Surrogate-model predictions

film of tetragonal FePt(100) on hexagonal ZnS(0001)A [4H polytype]; estimated r2SCAN+rVV10 (remark: this method failed a lab check: work of separation); work of separation: 1.32 J/m²
film of cubic Ir(100) on cubic MgAl$_2$O$_4$(100); estimated r2SCAN+rVV10 (remark: this method failed a lab check: work of separation); work of separation: 1.89 J/m²
film of CsCl-type LiTl(100) on rhombohedral AlF$_3$(01-12); estimated r2SCAN+rVV10 (remark: this method failed a lab check: work of separation); work of separation: 0.86 J/m²
film of orthorhombic Pd$_3$S(111) on orthorhombic CaAg(001); estimated r2SCAN+rVV10; work of separation: 2.66 J/m²